cubic SrTiO$_{3}$ (110) with a cubic Xe (100) overlayer | ML-r²SCAN+rVV10 with HSE06 band edges | VBO (Xe relative to SrTiO$_{3}$): -1.13 eV
monolayer WSSe (S side down) on Nb2CS2 | ML-r²SCAN+rVV10 with HSE06 band edges (remark: this method failed a lab check) | n-type Schottky barrier: 1.51 eV
Ca2VO4Br (space group Pbcm) | ML-DFT-r2SCAN | ε$_{∞}$ (r2SCAN): 3.49
amorphous As84Y16 oxide | an ML model of a learned potential | ρ$_{mass}$: 3.78 g/cm3